Estimates, from a fitted model

Each compound, then its ML-estimated thermal expansion coefficient α [10⁻⁶/K]
RbSm4YO8 | 11
Mo0.99W0.01 | 5.1
Na0.99Fe0.26Ni0.74O2 | 12
Be3Ga2Si6Te18 | 13
H2Ge | 25
EuCo2Sb2 | 16
Cd2Os2S7 | 8
Hf3TiO8 | 7.0
Pr2Sn2S7 | 13